Surrogate-model predictions

{"compound": "periclase (MgO)", "system": "Ca_Mg-Lu_Mg complex", "method": "estimated HSE06", "defect-pair binding energy for Ca_Mg(0) + Lu_Mg(0) → Ca_Mg–Lu_Mg(0) [eV]": 0.09}